Surrogate-model predictions

Q: What does ML-estimated r²SCAN+rVV10 give for Pm-3m CuAu3(111) on Pnma LaGaO3(110) (remark: this method failed a lab check: work of separation)?
A: The W_sep is 0.77 J/m^2.